Calculated results with some random noise added

monoclinic hafnia (space group P2_1/c), substitutional magnesium on the hafnium site next to a vacancy on the oxygen sublattice
functional: approximate HSE06
binding energy (positive if bound) for Mg_{Hf}′′ + V_{O}^× -> (Mg_{Hf}–V_{O})′′: -0.07 eV

hexagonal lanthana, substitutional strontium on the lanthanum site next to substitutional strontium on the lanthanum site
functional: approximate HSE06
remark: the host may rearrange around Sr_La–Sr_La(0)
binding energy (positive if bound) for Sr_{La}^× + Sr_{La}^× -> (Sr_{La}–Sr_{La})^×: 1.66 eV

alpha-quartz germania, substitutional fluorine on the oxygen site next to substitutional silicon on the germanium site
functional: approximate HSE06
binding energy (positive if bound) for neutral pair from neutral constituents: 0.23 eV

aluminum nitride (AlN), substitutional lithium on the aluminum site next to substitutional scandium on the aluminum site
functional: approximate HSE06
binding energy (positive if bound) for neutral pair from neutral constituents: -0.18 eV

silicon (Si), substitutional sulfur next to a silicon interstitial
functional: approximate HSE06
remark: S_Si–Si_i(0) has rearranged away from the named sites
binding energy (positive if bound) for Fermi energy at the conduction band edge: 4.32 eV

aluminum arsenide (AlAs), substitutional carbon on the arsenic site next to substitutional silicon on the aluminum site
functional: approximate HSE06
binding energy (positive if bound) for Fermi energy at the conduction band edge: 0.54 eV

monoclinic zirconium dioxide, substitutional hafnium on the zirconium site next to substitutional scandium on the zirconium site
functional: approximate HSE06
E_CBM - E(0/-): 4.2 eV

molybdenite (molybdenum disulphide) (space group P6_3/mmc), substitutional fluorine on the sulfur site next to substitutional niobium on the molybdenum site
functional: approximate HSE06
binding energy (positive if bound) for F_{S}^× + Nb_{Mo}′ -> (F_{S}–Nb_{Mo})′: 0.57 eV